These calculated values have been blurred a little, so none is exact

compound  space group  system  functional  remark  result
rutile SnO2  P42/mnm  In on Sn's site next to Zn on Sn's site  approximate HSE06 hybrid DFT  the host may rearrange around In_Sn–Zn_Sn(0)  E_b (In(Sn)^0 + Zn(Sn)^0 -> (In(Sn)-Zn(Sn))^0, isolated defects minus complex) 1.24 eV
ZnO  -  Li(Zn)-F(O) associate  approximate HSE06 hybrid DFT  Li_Zn probably holds its hole too weakly here  E_b (F(O)^+ + Li(Zn)^- -> (F(O)-Li(Zn))^0, isolated defects minus complex) 0.92 eV
corundum Al2O3  R-3c  interstitial arsenic (As(i)) diffusion, singly negative  approximate r2SCAN meta-GGA  -  energy barrier for three-dimensional migration 1.04 eV
α-quartz SiO2  P3_221  Ga(Si)-C(O) associate  approximate HSE06 hybrid DFT  C_O–Ga_Si(-3) may not be converged; C_O–Ga_Si can rearrange into a lower defect  E(3-/2-) - E_VBM 6.49 eV
MgO  -  Ti(Mg)-Ga(Mg) associate  approximate HSE06 hybrid DFT  -  E_b (E_F = E_v + E_g/2, isolated defects minus complex) -0.2 eV
garnet Y3Al5O12  Ia-3d  interstitial tin (Sn(i)) diffusion, doubly positive  approximate r2SCAN meta-GGA  -  energy barrier for three-dimensional migration 0.86 eV
InGaZnO4  P2/m  V(In)-Al(Ga) associate, alloy in an ordered configuration  approximate HSE06 hybrid DFT  Al_Ga–v_In can rearrange into a lower defect  E_b (Al(Ga)^0 + V(In)^3- -> (Al(Ga)-V(In))^3-, isolated defects minus complex) -0.09 eV
monoclinic HfO2  P2_1/c  Ti(Hf)-Ba(Hf) associate  approximate HSE06 hybrid DFT  -  E_b (Ba(Hf)^2- + Ti(Hf)^0 -> (Ba(Hf)-Ti(Hf))^2-, isolated defects minus complex) 0.43 eV